About these data: all values are estimated by a machine-learned model of the named method and are neither calculated nor measured. Some random noise has been added.

Here the relaxed separation energy per unit area for the Ag(111)/Ta-terminated tungsten carbide-structured TaN(0001) junction incorporating N at 3/4 monolayer coverage (remark: this method has passed no lab check, and failed one on pairs that react) is given by estimated r2SCAN+rVV10 as about 1.16 J m⁻².
Using estimated DFT (r2SCAN), we find that the relaxed interfacial work of separation for Ta(110) on Pd2Si(10-11) with an amount of H equivalent to 2/3 ML where the two meet (remark: not checked against measurements) is 2.34 J m⁻².
This section concerns the Pt(111)/Nb2O5(111) interface with 3.0 F atoms per square nanometre (remark: this method failed a lab check: a work of adhesion's change between two substrates), whose work of separation (relaxed, with the impurity staying on whichever surface gives the lower energy) in estimated r2SCAN+rVV10 is 1.0 J m⁻².
The estimated r2SCAN+rVV10 work of adhesion (energy per area to part the interface into relaxed surfaces, leaving the impurity where the energy is lower) for the Ta(110)/baddeleyite-structured HfO2(-111) interface with 5.7e14 O atoms per square centimetre (remark: this method failed a lab check: a work of adhesion's change between two substrates) is 1.7 J m⁻².
The value we adopt for the estimated r2SCAN+rVV10 relaxed separation work (lower of the values for leaving the impurity on the film or on the substrate) of the Au(111)-on-B-terminated NbB2(0001) interface carrying 9.0e14 Mn atoms per square centimetre (remark: this method has passed no lab check, and failed one on pairs that react) is 3.0 J m⁻².
Property: relaxed work of adhesion; system: Fe(110) on TiN(001) with F at an areal density of 3.7 nm^-2 trapped beneath the film (remark: not checked against measurements); estimated DFT (r2SCAN) value: about 0.68 J m⁻².
The table lists the estimated DFT (r2SCAN) work of separation (relaxed separated slabs minus the joined interface, per unit area, with the impurity on its preferred side) for TiN(001) on BaO-terminated BaTiO3(001) with H impurities at 8.8e14 cm⁻² between them (remark: not checked against measurements) as about 0.0 J m⁻².
When Ir(001) deposited over 9.5 Mn atoms per square nanometre on Ta2O5(110) (remark: not checked against measurements) is treated with estimated DFT (r2SCAN), the interfacial work of separation (both surfaces relaxed, impurity retained by the one that binds it more strongly) is about 2.22 J m⁻².
For the work of separation for Ti(0001) on Ga-terminated Ti2GaC(0001) with 5.3 N atoms per square nanometre trapped beneath the film (remark: this method has passed no lab check, and failed one on pairs that react), the estimated r2SCAN+rVV10 value is 3.64 J m⁻².
The value we adopt for the estimated r2SCAN+rVV10 relaxed separation energy per unit area of W2C(111) covered first with 11.2 C atoms per square nanometre and then with Ag(001) (remark: this method has passed no lab check, and failed one on pairs that react) is 1.3 J m⁻².
